Machine-learning estimates, not calculations

CuAu-I ordered InGaAs2 (space group P-4m2), La_Ga-Zn_Ga pair, an ordered alloy / estimated HSE06 (remark: shallow levels aren't counted) / 0/-1 charge-state transition energy above the VBM 0.09 eV
monoclinic ZrO2, Zn at a Zr site paired with an O_i interstitial / ML-HSE06 (remark: shallow levels aren't counted) / ε(-2/-4) above the valence band maximum 2.91 eV